Values estimated by a neural network for real and hypothetical materials (not first-principles results).

[ML-r2SCAN+rVV10] Si0.59C0.205N0.205:H glass (22 at.% H, 2.728 g/cc) (remark: a learned potential made the glass): formation energy = -0.16 eV/atom
[ML-RPBE] Rh2Pd5Au6Ag2Cd12 [Cmmm], (111) surface: adsorption energy of OOH by RPBE = 3.75 eV
[ML-r²SCAN] (Al0.48Ga0.29Y0.23)2O3 glass (remark: a learned potential made the glass): formation energy = -3.02 eV/atom
[ML-r2SCAN and r2SCAN+rVV10] Sr3AlP3 [P63/m]: static dielectric constant = 12.5
[ML-r²SCAN] sodium thallium lead oxide (NaTlPbO4) [Imma, No. 74], (011) slab: ionization energy = 5.70 eV
[ML-r²SCAN] intermetallic MoCrTi8 [Pm-3m, No. 221]: estimated band gap = 0.00 eV
[ML-r2SCAN+rVV10 with HSE06 band edges] La(111) on a BaSO4(100) (baryte type) substrate: electron barrier = 2.03 eV
[ML-r2SCAN+rVV10] monolayer SnS2 on Ag(111): unrelaxed work of separation = 0.88 J/m²
[ML-r²SCAN] Hf [P6/mmm, No. 191], Mo as a dilute alloying solute: heat of solution from its element = 1.03 eV
[ML-HSE] strontium yttrium iridium oxide (Sr24YIr7O48) [P-1, No. 2]: estimated band gap = 0.46 eV
[ML-r²SCAN] rubidium actinium chromium oxide (RbAcCr2O8) [P1, No. 1]: formation energy = -2.44 eV/atom
[ML-r2SCAN+rVV10] ordered Ba3Al0.5Ga0.5Se4Cl [C2, No. 5]: mean electron effective mass = 0.75 m_e
[ML-r2SCAN+D3] S-Se-Ge glass (22 at.% Se and 18 at.% Ge, balance S) (remark: a learned potential made the glass): estimated gap without tail states = 2.20 eV
[ML-r²SCAN] Mo3Co on amorphous Al2O3 (remark: a learned potential made the glass; this method failed a lab check): effective work function = 4.04 eV
[ML-r2SCAN+rVV10] rock-salt LiF(100)/α-Pt2Si(101) (remark: this method failed a lab check): work of separation = 0.45 J/m²
[ML-r²SCAN] chromium boride (Cr3B4) [Immm, No. 71], (001) slab: work function = 4.15 eV